A fitted model's guesses for real and hypothetical materials (not calculations)

melt-quenched amorphous Ba-Zn-O (cation ratio Ba:Zn = 85:15) by ML-r2SCAN with HSE06's shift (remark: a learned potential made the glass; this method failed a lab check) => estimated optical band gap Eg from the Tauc plot 3.42 eV
Sr3Al3P5 (space group R-3c) by ML-r2SCAN+rVV10 => formation energy from the elements -1.12 eV/atom
IrCr2O8 (space group #6) by ML-r2SCAN+rVV10 (remark: without LO-TO splitting) => highest phonon wavenumber at q = 0 (without LO–TO splitting) 1013 1/cm
melt-quenched amorphous SiAlSrON (27.9 at.% Si, 7.3 at.% Al, 5.3 at.% Sr, 34.5 at.% O and 25 at.% N) by ML-DFT (r2SCAN) (remark: a learned potential made the glass) => ε(0) 8.0
HfIn (space group #221) by ML-DFT (r2SCAN) => electron-phonon resistivity at 300 K 17.4 micro-ohm cm
Zn7BeTe8O32 (space group C2) by ML-r2SCAN, without spin-orbit coupling, over all directions => CBM effective mass 0.33 m0
melt-quenched amorphous hafnium aluminum silicon oxide (Al/(Hf+Al+Si) = 0.22, Si/(Hf+Al+Si) = 0.19) by ML-DFT (r2SCAN) (remark: a learned potential made the glass) => ε(0) 13.2
Sc3MnB7 (space group Cmcm) by ML-DFT (r2SCAN) => ωp 2.02 eV